Neural-network predictions for real and hypothetical materials (not calculations):

Formula; Space group; Case; Method; Remark; Result
silver phosphate; #121; -; ML-r²SCAN; -; me* 0.39 mₑ
amorphous 56.1HfO2·26.6La2O3·17.3Al2O3; -; -; ML-r²SCAN; a learned potential made the glass; static relative permittivity 19.1
cubic SrTiO3(100)/SiC(110) [F-43m] heterojunction; -; -; ML-r²SCAN+rVV10 with HSE06 band edges; -; valence band step from SiC to SrTiO3 -1.94 eV
In0.125Al0.8125Ga0.0625As0.0625P0.9375/Al0.75Ga0.25As0.875Sb0.125 heterojunction on GaAs(001); -; -; ML-HSE06 with spin–orbit coupling; this method failed a lab check; conduction band step from In0.125Al0.8125Ga0.0625As0.0625P0.9375 to Al0.75Ga0.25As0.875Sb0.125 0.36 eV
1:2 ordered perovskite barium magnesium niobate; -; substitutional cerium on the barium site (Ce_{Ba}), defect formation energy minimized over growth conditions; ML-r²SCAN with HSE06 band edges; further charges may be stable; formation energy ΔEf with the Fermi level at the center of the bandgap -1.66 eV
Sr4MgTi3Te12; #229; -; ML-r²SCAN; -; predicted band gap Eg 0.00 eV
In0.25Ga0.75As0.75Sb0.25/In0.9375Al0.0625As0.25P0.75 heterojunction on GaAs(110); -; -; ML-HSE06 with spin–orbit coupling; this method failed a lab check; conduction band step from In0.25Ga0.75As0.75Sb0.25 to In0.9375Al0.0625As0.25P0.75 -0.03 eV
amorphous 26.6Al2O3·39.2SiO2·34.2MgO; -; -; an ML model of a learned potential; -; ρ 2.67 g cm⁻³
ML MoSSe (Se side down) on a Hf(10-10) electrode; -; -; ML-r²SCAN+rVV10; -; unrelaxed work of separation W_sep 2.22 J m-2
β-Al0.75In0.5Ga0.75O3/β-Al1.5Ga0.5O3 on β-Al0.5Ga1.5O3(−201); -; -; an ML model of a dielectric-dependent hybrid with spin–orbit coupling; this method failed a lab check; valence band step from β-Al1.5Ga0.5O3 to β-Al0.75In0.5Ga0.75O3 0.75 eV
U3TbAu2Se4; #166; neutral terbium monovacancy (V_{Tb}), under terbium-rich conditions; ML-r²SCAN; -; ΔEf 3.50 eV
monolayer BiOI on Cd(10-10); -; -; ML-r²SCAN+rVV10 with HSE06 band edges; this method failed a lab check; Schottky barrier Φn -0.42 eV